ML-r²SCAN+rVV10 predicts that amorphous La0.42Te0.34Sb0.21As0.03 (remark: a learned potential made the glass) has a Young modulus of 43 GPa. ML-DFT-r2SCAN gives amorphous Zr0.38Fe0.29Cu0.24Ni0.09 (remark: a learned potential made the glass; the modulus is about 15% above a fully relaxed glass's) a Young modulus of 90 GPa. ML-r²SCAN+rVV10 predicts that amorphous Hf80Ge14Al6 oxide (remark: a learned potential made the glass) has a Young modulus of 140 GPa. ML-r²SCAN+rVV10 predicts that amorphous Sb0.53Se0.31Te0.16 (remark: a learned potential made the glass) has a Young modulus of 23 GPa. ML-r²SCAN+rVV10 gives amorphous B55Co38C7 oxide (remark: a learned potential made the glass) a Young modulus of 55 GPa. ML-r²SCAN+rVV10 predicts that amorphous As0.5Se0.26Ge0.24 (remark: a learned potential made the glass) has a Young modulus of 30 GPa. ML-r²SCAN+rVV10 predicts that amorphous Nb43Si35In18Fe4 oxide (remark: a learned potential made the glass) has a Young modulus of 68 GPa. ML-r²SCAN+rVV10 predicts that amorphous Si76C24 at 2.583 g/cm³ (remark: a learned potential made the glass) has a Young modulus of 164 GPa. ML-r²SCAN+rVV10 predicts that amorphous H0.33Hf0.31N0.28C0.08 (2.725 g/cc) (remark: a learned potential made the glass) has a Young modulus of 256 GPa. ML-r²SCAN+rVV10 gives amorphous Ga0.59La0.41Ox (remark: a learned potential made the glass) a Young modulus of 88 GPa. ML-r²SCAN+rVV10 predicts that amorphous Nb0.64Zr0.36O2.32 (remark: a learned potential made the glass) has a Young modulus of 90 GPa. ML-r²SCAN+rVV10 predicts that amorphous Hf72Sr21Zn7 oxide (remark: a learned potential made the glass) has a Young modulus of 116 GPa. ML-r²SCAN+rVV10 gives amorphous Se0.74Sb0.26 (remark: a learned potential made the glass) a Young modulus of 18 GPa. ML-r²SCAN+rVV10 predicts that amorphous Si–Ti–La–Al–O (16.2 at.% Si, 7.4 at.% Ti, 6.7 at.% La, 4.9 at.% Al and 64.7 at.% O) (remark: a learned potential made the glass) has a Young modulus of 81 GPa. ML-DFT-r2SCAN gives amorphous C0.78Al0.15Si0.07 (remark: a learned potential made the glass; the modulus is about 15% above a fully relaxed glass's) a Young modulus of 163 GPa. ML-r²SCAN+rVV10 predicts that amorphous boron-nitrogen-hydrogen (63 at.% B, 3 at.% N and 34 at.% H, 1.439 g/cc) (remark: a learned potential made the glass) has a Young modulus of 74 GPa. ML-DFT-r2SCAN gives amorphous Y80W10Hf10 (remark: a learned potential made the glass; the modulus is about 15% above a fully relaxed glass's) a Young modulus of 42 GPa. ML-r²SCAN+rVV10 gives amorphous Al oxynitride with 75% N (remark: a learned potential made the glass) a Young modulus of 222 GPa. ML-r²SCAN+rVV10 predicts that amorphous Hf0.65Y0.23Zr0.12O1.89 (remark: a learned potential made the glass) has a Young modulus of 140 GPa. ML-r²SCAN+rVV10 gives amorphous Si0.46Ta0.35Ti0.19O2.17 (remark: a learned potential made the glass) a Young modulus of 74 GPa. ML-r²SCAN+rVV10 gives amorphous Si58La32Y10 oxide (remark: a learned potential made the glass) a Young modulus of 77 GPa. ML-r²SCAN+rVV10 predicts that amorphous boron-carbon-hydrogen (37 at.% B, 47 at.% C and 16 at.% H, 2.823 g/cc) (remark: a learned potential made the glass) has a Young modulus of 514 GPa. ML-r²SCAN+rVV10 predicts that amorphous Cr0.49Y0.34N0.17 (2.903 g/cc) (remark: a learned potential made the glass) has a Young modulus of 116 GPa. ML-r²SCAN+rVV10 gives amorphous Ni42Sn32Zr26 oxide (remark: a learned potential made the glass) a Young modulus of 125 GPa.